formula & symmetry & case & method & remark & result \\
\hline
NiSn2F6 & C2/m & - & ML-r2SCAN and r2SCAN+rVV10 & - & static dielectric constant ε0 16.2 \\
orthorhombic Sr2BeO3 & Cmce, orthorhombic & (011) facet, from the bulk band edges & ML-DFT-r2SCAN & - & IP 4.29 eV \\
BiCuS2 & Pnma & P on S's site, in the growth that favours it most & ML-r2SCAN+rVV10 with HSE06 band edges & further charges may be stable & formation energy with the Fermi level at midgap 0.91 eV \\
orthorhombic ZnSiAs2 & C222, orthorhombic & - & ML-r2SCAN+rVV10 & - & isotropic average of the lattice thermal conductivity tensor at 300 K without isotopic disorder (phonon Boltzmann equation, r2SCAN meta-GGA) 21.4 W/(m K) \\
trigonal K7RbNaMnH12 & P-3m1, trigonal & - & ML-DFT-HSE06 & - & estimated Eg 2.13 eV \\
trigonal InAl2As3 & P31m, trigonal & O interstitial defect (O_i), in the growth that favours it most & ML-r2SCAN with HSE06 band edges & further charges may be stable & formation energy with the Fermi level at midgap 2.39 eV \\
cubic Na2CoCuAg2I8 & Fd-3m, cubic & (331) facet & ML-RPBE & - & RPBE-calculated hydrogen adsorption energy ΔE_H* 0.31 eV \\
monoclinic Mg31ReC48 & Cm, monoclinic & - & ML-DFT-r2SCAN & - & mh 4.5 mₑ \\
ZnSn2O5 & Cmcm & Cr on Sn's site & ML-DFT-HSE06 & further charges may be stable & (0/-1) acceptor level above the valence band 1.61 eV \\
orthorhombic Mg4OSe2S & Pmm2, orthorhombic & - & ML-r2SCAN+rVV10 & - & bulk elastic modulus 66 GPa \\
rhombohedral Na3AgRu2O6 & R3, rhombohedral & - & ML-DFT-r2SCAN & - & mh 6.3 mₑ \\
glassy Si35.8Al1.5O40.8N22 & - & - & ML-r2SCAN+rVV10 & a learned potential made the glass & Young's modulus 130 GPa \\